Machine-learning estimates, not calculations

According to ML-estimated HSE06, a complex of Ag in place of one Ga atom and an As atom occupying a Ga site in zinc-blende GaAs in F-43m (remark: shallow levels aren't counted) has a location of ε(0/-1) above the valence band edge of 0.97 eV.
According to ML-predicted HSE06, a C atom occupying an O site paired with Re substituting for Si in quartz (SiO2) in P3221 has a complex binding energy, C_O(+2) + Re_Si(+2) → C_O–Re_Si(+4) of -0.89 eV.
According to ML-estimated HSE06, a vacancy of Ca next to interstitial Cu in fluorite CaF2 (remark: shallow levels aren't counted) has a +1/0 ionization level above the VBM of 1.73 eV.
At the ML-estimated HSE06 level, Au migration by the interstitial mechanism in YF3 in Pnma (orthorhombic, charge -1) shows a diffusion barrier of 0.89 eV.